Within ML-DFT-r2SCAN, the (001) face of tetragonal Co1 Ir2 Nb3 (space group P-4b2) is found to have a surface energy of 2.7 J/m².

Within ML-DFT-r2SCAN, monoclinic Ir1 S3 Sc1 (space group P2₁/c) is found to have an electronic permittivity by r2SCAN of 13.

triclinic Cr2 Mg1 S6 Te2 (space group P-1) was studied in ML-r2SCAN+rVV10, where its mean electron mass equals 1.3 electron masses.

Within ML-DFT-r2SCAN, the (130) face of orthorhombic Bi2 Cs1 Na1 Pd1 (space group Cmcm) is found to have a surface energy of 0.3 J/m².

Within ML-r2SCAN+rVV10, bcc W(111)/tetragonal CaMoO₄(001) (remark: this method failed a lab check) is found to have a work of separation of 1.9 J/m².

Within ML-DFT-r2SCAN, ZrO₂ with a crystalline TaReN₂ overlayer, with 4.5 interfacial O atoms per nm² (remark: a learned potential made the glass; this method failed a lab check) is found to have an effective work function of 4.6 eV.

Within ML-r2SCAN+rVV10, the (11-22) face of hexagonal Cu3 N1 (space group P6₃cm) is found to have a surface energy of 1.3 J/m².

the Al₀.₁₈₇₅Ga₀.₈₁₂₅As₀.₂₅P₀.₇₅/Al₀.₁₈₇₅Ga₀.₈₁₂₅P heterojunction, (001) orientation, at the in-plane lattice constant of GaAs was studied in ML-HSE06 with spin–orbit coupling (remark: this method failed a lab check), where its electron barrier from the first layer into the second equals -0.1 eV.

cubic Al2 Hf2 O7 (space group Fd-3m) was studied in ML-DFT-HSE06, where its estimated band gap equals 4.5 eV.

Within ML-DFT-HSE06, FrMg13B6H32 (space group P2/m) is found to have an estimated band gap of 0.1 eV.

The (101) face of orthorhombic Hf1 N1 Sc2 (space group Immm) was studied in ML-DFT-r2SCAN, where its surface energy equals 1.6 J/m².

A vacant F site in monoclinic C1 Cd1 F1 O3 Rb1 (space group Cm) (in the growth that favours it most) was studied in ML-r2SCAN+rVV10 with HSE06 band edges (remark: further charges may be stable), where its formation energy with Fermi level in mid gap equals 0.1 eV.

Within ML-r2SCAN+rVV10 with HSE06 band edges, the cubic ZnSe(110)/hexagonal AlN(11-20) heterojunction is found to have a valence offset (film less substrate) of 1.3 eV.

The (121) face of orthorhombic Ge1 Ni2 S4 (space group Pnma) was studied in ML-DFT-r2SCAN, where its surface energy equals 0.6 J/m².

Within ML-DFT-HSE06, triclinic Ag2 O14 P3 Y1 Zr2 (space group P1) is found to have an electronic permittivity of 3.2.

Within ML-r2SCAN+U, the (11-2) face of monoclinic Cu2 Fe1 O6 Sr3 (space group C2/m) is found to have an ionization potential of 3.8 eV.

a-Ga₀.₄₇Zn₀.₁₈Al₀.₁₈Sn₀.₁₇O₁.₄₉₅ was studied in ML-DFT-r2SCAN (remark: a learned potential made the glass), where its static dielectric constant equals 12.

SiO₂ with a HfW overlayer was studied in ML-DFT-r2SCAN (remark: a learned potential made the glass), where its unrelaxed work of separation equals 3.1 J/m².

Within ML-r2SCAN+U, hexagonal As3 Ba5 Cu7 O15 Pt7 (space group P6₃/mmc) is found to have a hole mass of 2.9 m_e.

AlN(10-10) contacted by HfSi was studied in ML-r2SCAN with HSE06 band edges (remark: this method failed a lab check), where its electron barrier equals 2.5 eV.

Within ML-DFT-r2SCAN, a neutral vacant B site in tetragonal B1 W1 (space group I4₁/amd) (B-rich) is found to have a defect formation energy of 0.4 eV.

Within ML-DFT-HSE06, a-As₂₄S₂₄Se₃₂Si₂₀ (remark: a learned potential made the glass) is found to have an estimated gap without tail states of 2.7 eV.

triclinic K1 Li3 O4 Pb1 (space group P-1) was studied in ML-DFT-r2SCAN, where its static permittivity equals 10.

Within ML-r2SCAN+D3, amorphous Sb14S59Te27 (remark: a learned potential made the glass) is found to have a formation energy of 0.0 eV/atom.